Estimates for ideal, clean interfaces

tetragonal CrO2(110) with a hexagonal Pm(0001) overlayer; ML-predicted r2SCAN+rVV10; separation work 3.8 J/m^2